{"formula": "Si3S4", "sg": "I-4m2, no. 119", "case": "300 K", "xc": "ML-r2SCAN+rVV10", "lattice contribution to the thermal conductivity with 100 nm grains [W/(m K)]": 6}
{"formula": "Rb2CeCl6", "sg": "P-3m1, no. 164", "case": "300 K", "xc": "ML-r2SCAN+rVV10", "lattice contribution to the thermal conductivity with 100 nm grains [W/(m K)]": 0.5}
{"formula": "BaMn2O3", "sg": "P21/c, no. 14", "case": "300 K", "xc": "ML-r2SCAN+rVV10", "lattice contribution to the thermal conductivity with 100 nm grains [W/(m K)]": 1.9}
{"formula": "PaCuO3", "sg": "P21/c, no. 14", "case": "300 K", "xc": "ML-r2SCAN", "lattice contribution to the thermal conductivity with 100 nm grains [W/(m K)]": 2.4}
{"formula": "LaO2", "sg": "Pna21, no. 33", "case": "300 K", "xc": "ML-r2SCAN", "lattice contribution to the thermal conductivity with 100 nm grains [W/(m K)]": 2.4}
{"formula": "MoO(Ta2O7)", "sg": "C2/m, no. 12", "case": "300 K", "xc": "ML-r2SCAN+rVV10", "lattice contribution to the thermal conductivity with 100 nm grains [W/(m K)]": 4.2}
{"formula": "zircon-type TbAsO4", "case": "300 K", "xc": "ML-r2SCAN", "lattice contribution to the thermal conductivity with 100 nm grains [W/(m K)]": 7}
{"formula": "PbB2O4", "sg": "P21/c", "case": "at 300 K", "xc": "ML-r2SCAN", "lattice contribution to the thermal conductivity with 100 nm grains [W/(m K)]": 2.6}
{"formula": "ScCrAt2I2", "sg": "F-43m", "case": "at 300 K", "xc": "ML-r2SCAN+rVV10", "lattice contribution to the thermal conductivity with 100 nm grains [W/(m K)]": 1.0}
{"formula": "zinc blende MnTe", "case": "300 K", "xc": "ML-r2SCAN+rVV10", "lattice contribution to the thermal conductivity with 100 nm grains [W/(m K)]": 3.9}
{"formula": "Sr2Cu3O4Br2", "sg": "I4/mmm, no. 139", "case": "300 K", "xc": "ML-r2SCAN", "lattice contribution to the thermal conductivity with 100 nm grains [W/(m K)]": 2.9}
{"formula": "GdOBr", "sg": "P4/nmm, no. 129", "case": "300 K", "xc": "ML-r2SCAN+rVV10", "lattice contribution to the thermal conductivity with 100 nm grains [W/(m K)]": 5}
{"formula": "K3CeP2S8", "sg": "P21/c, no. 14", "case": "300 K", "xc": "ML-r2SCAN+rVV10", "lattice contribution to the thermal conductivity with 100 nm grains [W/(m K)]": 0.5}
{"formula": "Ba5Ta4O15", "sg": "P-3c1, no. 165", "case": "300 K", "xc": "ML-r2SCAN", "lattice contribution to the thermal conductivity with 100 nm grains [W/(m K)]": 2.4}
{"formula": "RbZn2(BO3)Cl2", "sg": "R32, no. 155", "case": "300 K", "xc": "ML-r2SCAN", "lattice contribution to the thermal conductivity with 100 nm grains [W/(m K)]": 0.9}
{"formula": "Sr5Cu6O14", "sg": "P-1, no. 2", "case": "300 K", "xc": "ML-r2SCAN+U", "lattice contribution to the thermal conductivity with 100 nm grains [W/(m K)]": 1.9}